Estimates, from a fitted model

For the model, CoCl$_{2.91}$Br$_{0.09}$ gets an ML-estimated atomic volume Ω of 22.3 Å³/atom.
For the model, Na$_2$In$_2$Ge$_{0.95}$As$_{0.05}$Se$_6$ gets an ML-estimated band gap of 2.6 electronvolts.
For the model, CuFeF$_5$ gets an ML-estimated Hill shear modulus of 26.0 GPa.
For the model, Ca2Co12Sb7 gets an ML-estimated thermal conductivity k of 3.62 W/(m K).
For the model, Li$_{0.88}$Nb$_3$O$_{0.37}$N$_{3.63}$ gets an ML-estimated Debye temperature of 628 K.
For the model, Cs2PdO2 (Immm) gets an ML-estimated band gap of 1.8 electronvolts.
For the model, SrMg3Nb2O9 gets an ML-estimated static dielectric constant of 16.
For the model, Ca$_2$ZnMoW$_3$O$_{15}$ gets an ML-estimated static dielectric constant of 15.